Approximate values from a learned model for materials that may not exist:

We ran ML-HSE06 on N on O's site in HoNbO4 [C2/c] (remark: further charges may be stable; 4f levels left out) and found that its transition level above valence band (+1/0) is 1.84 eV.
When a H interstitial defect in CoGeTe [Pbca, orthorhombic] is calculated with ML-r2SCAN with HSE06 band edges (remark: further charges may be stable), the transition level above valence band (+1/0) is 0.66 eV.
When a vacancy on the O sublattice in BaTaNbO₆ (barium tantalum niobium oxide) [R3, rhombohedral] is calculated with ML-DD-RSH-CAM (remark: further charges may be stable), the transition level above valence band (+1/0) is 5.26 eV.
We ran ML-r2SCAN with HSE06 band edges on Zn-site Fe in zinc(II) oxide (ZnO) [F4̄3m, cubic] (remark: further charges may be stable) and found that its transition level above valence band (+1/0) is 2.15 eV.